A machine-learned model estimated all of the following values to approximate the stated functional; they are not calculations or measurements. Some random noise has been added.

For interstitial Fe and a single Bi atom replacing Sb side by side in zinc-blende GaSb, the defect binding energy (pair and separate parts all uncharged, positive means bound) at the surrogate HSE06 level of theory is 0.24 eV.
The surrogate HSE06 functional places the binding energy (energy released when two neutral defects form a neutral pair) for the As-on-O substitution next to a single Cr atom replacing Ge in quartz-type GeO2 at 1.5 eV.
For reference, the surrogate HSE06 defect-pair binding energy (all species neutral, positive for attraction) for a pair of adjacent defects in β-Si3N4 comprising Zr occupying one Si site and one Te atom in place of a host N atom is 0.9 eV.
With surrogate HSE06, the pair binding energy (neutral charge states, negative if unbound) for a complex of the B interstitial and Ga at a site normally held by Si at nearest-neighbour separation in 4H-SiC is 3.3 eV.
